Estimates for ideal, clean interfaces

- film of tetragonal MgF₂ (100) on trigonal Sm₂O₂S (01-11): ML-estimated r²SCAN+rVV10 ideal work of separation 0.8 J/m^2
- film of cubic YZn (100) on rhombohedral LaAlO₃ (0001): ML-estimated r²SCAN+rVV10 (remark: this method failed a lab check: work of separation) ideal work of separation 1.42 J/m^2
- film of rhombohedral KLaS₂ (10-14) on cubic SrTiO₃ (100): ML-estimated r²SCAN+rVV10 ideal work of separation 0.81 J/m^2
- film of TiSi₂ (010) (Cmcm) on cubic Cu₃VS₄ (100): ML-estimated r²SCAN+rVV10 (remark: this method failed a lab check: work of separation) ideal work of separation 1.55 J/m^2
- film of cubic Nb₃Sn (100) on cubic ScB₁₂ (100): ML-estimated r²SCAN+rVV10 ideal work of separation 4.97 J/m^2
- P213 PdGa(100) on Fm-3m SrS(100): ML-estimated r²SCAN+rVV10 (remark: this method failed a lab check: work of separation) ideal work of separation 0.76 J/m^2
- film of orthorhombic AgCuS (010) on cubic Rb₂S (110): ML-estimated r²SCAN+rVV10 ideal work of separation 0.55 J/m^2
- film of trigonal CaO₂H₂ (0001) on hexagonal GaN (10-10): ML-estimated r²SCAN+rVV10 ideal work of separation 1.03 J/m^2
- film of hexagonal BN (0001) on orthorhombic BaSi₂O₅ (100): ML-estimated r²SCAN+rVV10 ideal work of separation 0.3 J/m^2
- Zr (0001) deposited on CaO (110): ML-estimated r²SCAN+rVV10 (remark: this method failed a lab check: a work of adhesion's change between two substrates) ideal work of separation 2.18 J/m^2
- film of monoclinic Ta₂Te₃ (20-1) on tetragonal Ba₂OTe (001): ML-estimated r²SCAN+rVV10 (remark: this method failed a lab check: work of separation) ideal work of separation 0.36 J/m^2
- film of cubic RuSi (110) on cubic RbH (110): ML-estimated r²SCAN+rVV10 ideal work of separation 1.06 J/m^2
- Cmcm YSi(010) on P6/mmm YCu5(11-21): ML-estimated r²SCAN+rVV10 ideal work of separation 2.14 J/m^2
- film of trigonal Cs₂PtC₂ (10-10) on tetragonal Ba₂TiSi₂O₈ (100): ML-estimated r²SCAN+rVV10 ideal work of separation 0.46 J/m^2
- film of TiSi₂ (111) (Fddd) on orthorhombic AgCu₂PS₄ (010): ML-estimated r²SCAN+rVV10 (remark: this method failed a lab check: work of separation) ideal work of separation 1.09 J/m^2
- film of rhombohedral Ca₂Pt₃O₈ (0001) on hexagonal NaO (0001): ML-estimated r²SCAN+rVV10 ideal work of separation 1.34 J/m^2
- film of cubic Mo (100) on cubic ScPd₃ (110): ML-estimated r²SCAN+rVV10 ideal work of separation 4.05 J/m^2
- Ta (110) deposited on W₂C (111): ML-estimated r²SCAN+rVV10 (remark: this method has passed no lab check, and failed one on pairs that react) ideal work of separation 4.57 J/m^2
- I4/mcm BaTe2(101) on I4/mmm Ba2PbO4(110): ML-estimated r²SCAN+rVV10 ideal work of separation 0.71 J/m^2
- film of trigonal Ni₂In₃ (01-11) on orthorhombic Te₂SO₇ (010): ML-estimated r²SCAN+rVV10 (remark: this method failed a lab check: work of separation) ideal work of separation 0.33 J/m^2
- film of orthorhombic CrB₄ (101) on tetragonal Sr₂TiO₄ (001): ML-estimated r²SCAN+rVV10 (remark: this method failed a lab check: work of separation) ideal work of separation 1.13 J/m^2
- film of monoclinic Sr₂Ru₃O₁₀ (10-1) on orthorhombic SiS₂ (110): ML-estimated r²SCAN+rVV10 (remark: this method failed a lab check: work of separation) ideal work of separation 0.27 J/m^2
- film of TiSi₂ (111) (Fddd) on orthorhombic Ag₂GeS₃ (110): ML-estimated r²SCAN+rVV10 (remark: this method failed a lab check: work of separation) ideal work of separation 1.29 J/m^2
- film of rhombohedral NaN₃ (01-12) on trigonal CaSb₂O₆ (10-12): ML-estimated r²SCAN+rVV10 ideal work of separation 0.74 J/m^2
- P63/mmc ZrNi3(10-10) on Fm-3m Rh(100): ML-estimated r²SCAN+rVV10 ideal work of separation 5.09 J/m^2
- film of orthorhombic CoB (001) on orthorhombic WTe₂ (001): ML-estimated r²SCAN+rVV10 ideal work of separation 1.18 J/m^2
- film of cubic Pt (111) on tetragonal AgTaF₆ (001): ML-estimated r²SCAN+rVV10 (remark: this method failed a lab check: work of separation) ideal work of separation 0.89 J/m^2
- R-3 MgPdF6(01-12) on I-42d AgInS2(101): ML-estimated r²SCAN+rVV10 ideal work of separation 0.67 J/m^2
- Pd(111) on Sn-ended Ti2SnC(0001) (211 MAX structure): ML-estimated r²SCAN+rVV10 (remark: this method has passed no lab check, and failed one on pairs that react) ideal work of separation 3.66 J/m^2
- P6/mmm HfB2(10-11) on P6/mmm TaB2(10-12): ML-estimated r²SCAN+rVV10 ideal work of separation 3.28 J/m^2
- P-62m TaN(11-20) on Fm-3m CrN(100): ML-estimated r²SCAN+rVV10 (remark: this method failed a lab check: work of separation) ideal work of separation 2.84 J/m^2
- film of orthorhombic BeAl₂O₄ (010) on tetragonal Ca₄As₂O (001): ML-estimated r²SCAN+rVV10 ideal work of separation 1.55 J/m^2